crystal, functional, remark, n-SBH [eV]
1L-α-In2Se3 (octahedral In down) in contact with Zn(10-10), ML-r2SCAN+rVV10 with HSE06 band edges, this method failed a lab check, -0.5